Values estimated by a neural network for known or invented materials (not simulated directly):

With ML-DFT (r2SCAN), we obtain for RhTiGe4 (space group Immm, no. 71) a plasma frequency of 3.42 eV.

Calculations on BiLa4Sb2 (space group I-42d, no. 122) with ML-r2SCAN+rVV10 yield a plasma frequency of 1.74 eV.

Calculations on Zn2AuMgAc (space group Imm2, no. 44) with ML-DFT (r2SCAN) yield a plasma frequency of 5.23 eV.

Calculations on AuMgY (space group P-62m, no. 189) with ML-DFT (r2SCAN) yield a plasma frequency of 3.83 eV.